Within ML-r2SCAN+rVV10 with HSE06 band edges, monolayer ZrSe3 on Rh(111) (remark: this method failed a lab check) is found to have an n-type SBH of 0.3 eV.
Within ML-r2SCAN+rVV10 with HSE06 band edges, 1L PdS2 contacted by Cu(110) (remark: this method failed a lab check) is found to have an n-type SBH of 0.6 eV.
Within ML-r2SCAN+rVV10 with HSE06 band edges, monolayer PtS2 on Ir(111) (remark: this method failed a lab check) is found to have an n-type SBH of 1.3 eV.
Within ML-r2SCAN+rVV10 with HSE06 band edges, monolayer MoTe2 on Bi(0001) (remark: this method failed a lab check) is found to have an n-type SBH of 0.3 eV.